Within ML-HSE06 hybrid DFT, Cu8H10N4O2 [No. 14] is found to have a predicted VBM–CBM gap of 2.14 eV.